Estimated by a model fitted to DFT

diamond cubic Si (Fd-3m), iron–platinum defect pair (Fe_i–Pt_Si) by ML-DFT-HSE06 (remark: shallow levels aren't counted) => trap level Et − Ev (0/-1) 0.93 eV
ZrSiO4 (I41/amd), Ba on Si's site next to Re on Zr's site by ML-estimated DFT-HSE06 (remark: shallow levels aren't counted) => trap level Et − Ev (-2/-3) 6.18 eV
C (Fd-3m), B on C's site next to interstitial N by surrogate DFT-HSE06 (remark: shallow levels aren't counted) => trap level Et − Ev (-1/-2) 4.53 eV
wurtzite ZnO (P63mc), Fe on Zn's site next to interstitial Li by surrogate DFT-HSE06 (remark: shallow levels aren't counted) => trap level Et − Ev (+2/+1) 1.17 eV
cubic Y2O3 (Ia-3), P on O's site next to interstitial K by ML-estimated DFT-HSE06 (remark: shallow levels aren't counted) => trap level Et − Ev (+1/0) 2.41 eV
cubic BAs, oxygen–vacancy defect pair (O_i–Va_B) by estimated DFT-HSE06 (remark: shallow levels aren't counted) => trap level Et − Ev (+1/0) 0.02 eV
zincblende GaSb (F-43m), sulfur–carbon defect pair (S_Sb–C_Ga) by ML-predicted DFT-HSE06 (remark: shallow levels aren't counted) => trap level Et − Ev (+2/0) 0.1 eV
ceria (CeO2), hydrogen–silicon defect pair (H_i–Si_O) by surrogate DFT-HSE06 (remark: shallow levels aren't counted) => trap level Et − Ev (+1/-1) 2.68 eV
4H-SiC (P63mc), Cl on Si's site next to vanadium (V, which isn't a vacancy) on Si's site by estimated DFT-HSE06 (remark: shallow levels aren't counted) => trap level Et − Ev (+3/+2) 0.36 eV
monoclinic Ga2O3, complex formed by the vanadium interstitial and an iron substitutional on gallium by estimated DFT-HSE06 (remark: shallow levels aren't counted) => trap level Et − Ev (+3/+2) 1.65 eV
cubic InP (F-43m), silicon–carbon defect pair (Si_P–C_P) by ML-DFT-HSE06 (remark: shallow levels aren't counted) => trap level Et − Ev (+2/-2) 0.42 eV
monoclinic ZrO2 (P21/c), W on Zr's site next to interstitial Li by ML-predicted DFT-HSE06 (remark: shallow levels aren't counted) => trap level Et − Ev (+3/+2) 2.82 eV